Machine-learning estimates, not calculations

monoclinic Pd₅B₂ (100) on TiSi₂ (001) (Fddd) was studied in estimated r²SCAN+rVV10, where its work of separation (WoS) equals 3.37 J/m².
Within estimated r²SCAN+rVV10, orthorhombic W₂C (101) on trigonal MgCl₂ (0001) (remark: this method failed a lab check: work of separation) is found to have a work of separation (WoS) of 0.44 J/m².
bcc V (110) on bcc W (100) was studied in estimated r²SCAN+rVV10, where its work of separation (WoS) equals 5.53 J/m².
rutile IrO₂ (110) on hexagonal BaNiO₃ (101̄0) was studied in estimated r²SCAN+rVV10 (remark: this method failed a lab check: work of separation), where its work of separation (WoS) equals 0.71 J/m².
P6222 TaGe2(10-10) on Pnma BaBr2(101) was studied in estimated r²SCAN+rVV10 (remark: this method failed a lab check: work of separation), where its work of separation (WoS) equals 0.93 J/m².
Pm-3m TiRu(100) on Fd-3m LiZn(100) was studied in estimated r²SCAN+rVV10, where its work of separation (WoS) equals 3.82 J/m².
P63/mmc Sr(0001) on Fd-3m LiGa(110) was studied in estimated r²SCAN+rVV10, where its work of separation (WoS) equals 1.26 J/m².
Within estimated r²SCAN+rVV10, monoclinic MoO₂ (101̄) on hexagonal YB₂ (112̄0) is found to have a work of separation (WoS) of 2.61 J/m².
fcc Cu (100) on rhombohedral IrF₃ (0001) was studied in estimated r²SCAN+rVV10 (remark: this method failed a lab check: work of separation), where its work of separation (WoS) equals 2.29 J/m².
orthorhombic ZrPtGe (001) on xenotime TbPO₄ (100) was studied in estimated r²SCAN+rVV10 (remark: this method failed a lab check: work of separation), where its work of separation (WoS) equals 0.93 J/m².
Within estimated r²SCAN+rVV10, cubic LaZn (100) on orthorhombic IrSi (101) is found to have a work of separation (WoS) of 3.11 J/m².
cubic Mo₃Ge (111) on fcc Rh (111) was studied in estimated r²SCAN+rVV10, where its work of separation (WoS) equals 5.02 J/m².
Within estimated r²SCAN+rVV10, cubic PbSe (110) on cubic ZrO₂ (110) is found to have a work of separation (WoS) of 0.78 J/m².
Within estimated r²SCAN+rVV10, cubic GeTe (110) on tetragonal CuAlSe₂ (101) is found to have a work of separation (WoS) of 0.56 J/m².
perovskite YScO₃ (001) on orthorhombic LaCrO₃ (100) was studied in estimated r²SCAN+rVV10, where its work of separation (WoS) equals 3.27 J/m².
rhombohedral PdCoO₂ (011̄5) on η′-Cu₆Sn₅ (100) was studied in estimated r²SCAN+rVV10, where its work of separation (WoS) equals 2.64 J/m².
Within estimated r²SCAN+rVV10, orthorhombic IrSi (010) on hexagonal Tm (101̄1) is found to have a work of separation (WoS) of 4.06 J/m².
Within estimated r²SCAN+rVV10, Pnma SrIn2O4(001) on F-43m LiZnN(110) is found to have a work of separation (WoS) of 1.58 J/m².
α-Pt₂Si (112) on tetragonal Ba₂ZnN₂ (001) was studied in estimated r²SCAN+rVV10 (remark: this method failed a lab check: work of separation), where its work of separation (WoS) equals 1.34 J/m².
β-Mo₂N (001) on rock-salt ThP (100) was studied in estimated r²SCAN+rVV10, where its work of separation (WoS) equals 2.71 J/m².
P63/mmc NiSb(10-10) on P-6m2 TaN(10-10) was studied in estimated r²SCAN+rVV10, where its work of separation (WoS) equals 0.72 J/m².
Within estimated r²SCAN+rVV10, tetragonal V₈N (100) on δ-NbN (100) is found to have a work of separation (WoS) of 3.96 J/m².
I4/mmm SrO2(001) on I-42m NiSi3P4(100) was studied in estimated r²SCAN+rVV10, where its work of separation (WoS) equals 1.59 J/m².
Within estimated r²SCAN+rVV10, L12 HfIr₃ (111) on AlB2-type ThNi₂ (101̄0) is found to have a work of separation (WoS) of 4.26 J/m².